Properties predicted by machine learning for known or invented materials (not calculations).

compound & space group & system & functional & remark & result \\
\hline
film of Mg2Y on Si(111) & - & - & ML-r2SCAN with HSE06 band edges & this method failed a lab check & Schottky barrier to the conduction band 0.27 eV \\
amorphous Ta49C47Zn4 oxide & - & - & ML-r2SCAN+rVV10 & a learned potential made the glass & energy of formation ΔEf -2.61 eV atom⁻¹ \\
monoclinic titanium platinum gallium germanide (Ti2Pt4Ga3Ge) & C2 & - & ML-DFT-r2SCAN & - & formation energy from the elements -0.77 eV atom⁻¹ \\
triclinic C20H16Cl2O4S2 & P-1 & - & ML-r2SCAN+rVV10 & - & me* 5.2 m_0 \\
Sr8P5Br & I-4 & - & ML-r2SCAN+rVV10 & - & isotope-pure κph at room temperature, averaged over directions (BTE, r2SCAN) 1.42 W/(m·K) \\
monoclinic CsEuAsS3 & P2_1/c & - & ML-r2SCAN+rVV10 and HSE06 & - & static dielectric constant 9.5 \\
Ge23MoN32 & R-3m & - & ML-DFT-r2SCAN & - & orientation-averaged linear expansion coefficient α(300 K) 5.1 ×10⁻⁶ K⁻¹ \\
Ga3Mo/Al2O3 interface & - & - & ML-DFT-r2SCAN & a learned potential made the glass & work of separation W_sep without relaxation 0.63 J/m2 \\
orthorhombic barium strontium arsenide (BaSr2As4) & Fdd2 & at T = 300 K & ML-r2SCAN+rVV10 & - & lattice thermal conductivity κ_pure of isotopically pure material 1.38 W/(m·K) \\
orthorhombic Zr4RuCu intermetallic & Cmmm & (201) facet & ML-DFT-r2SCAN & - & surface formation energy 1.87 J/m2 \\
orthorhombic thulium cobalt germanide (TmCoGe2) & Cmcm & (100) facet & ML-DFT-r2SCAN & - & work function 4.25 eV \\
Fm-3m Ir(111) on P63/mmc La(0001) & - & - & ML-r2SCAN+rVV10 & this method failed a lab check & work of separation (WoS) 4.34 J/m2 \\
rhombohedral Ca3Ag2Pd7 intermetallic & R-3m & (0001) facet & ML-DFT-r2SCAN & - & surface formation energy 1.13 J/m2 \\
amorphous aluminum-arsenic-sulfur (11 at.% Al, 28 at.% As and 61 at.% S) & - & - & an ML model of a learned potential & - & volumetric mass density 2.81 g/cm³ \\
orthorhombic HoTeF & Pnma & - & ML-DFT-r2SCAN & - & hole effective mass 0.48 m_0 \\
Sc7WB24O48 & P1 & at 300 K & ML-DFT-r2SCAN & - & lattice thermal conductivity κ_pure of isotopically pure material 3.9 W/(m·K) \\
amorphous Si17.9Al14.9Sc3.6O63.6 & - & - & an ML model of a learned potential & - & volumetric mass density 2.56 g/cm³ \\
orthorhombic Cu2GeTeS2 & Imm2 & neutral copper-site vacancy, Cu-rich regime & ML-r2SCAN+rVV10 & - & formation energy E_f 0.33 eV \\
cubic Tb4NiGa12 intermetallic & Im-3m & - & ML-r2SCAN, quasi-harmonic to first order & - & direction-averaged linear expansion coefficient αL(300 K) computed with the r2SCAN functional 15.1 ×10⁻⁶ K⁻¹ \\
rhombohedral lanthanum gallium scandium oxide (La2GaScO6) & R-3 & - & ML-r2SCAN+U & without LO-TO splitting & top zone-centre optical mode 704 cm-1 \\
Ba0.5Sr0.5TiO3/CaHf0.5Sn0.5O3, (001) orientation, at the in-plane lattice constant of BaTiO3 & - & - & an ML model of a dielectric-dependent hybrid + spin-orbit coupling & this method failed a lab check & ΔEc (second layer relative to the first layer) 2.49 eV \\
orthorhombic MnGa3BiRhAu2 & Pmmn & - & ML-DFT-r2SCAN & - & bulk modulus K 95 GPa \\
InP/In0.3125Al0.6875As0.375Sb0.625 on InP(001) & - & - & ML-HSE06 + spin-orbit coupling & this method failed a lab check & ΔEv (first layer relative to the second layer) -0.83 eV \\
trigonal barium hafnium vanadium oxide (BaHfV2O8) & P-3m1 & (0001) facet, from the bulk band edges & ML-DFT-r2SCAN & - & valence band maximum below the vacuum level 5.83 eV \\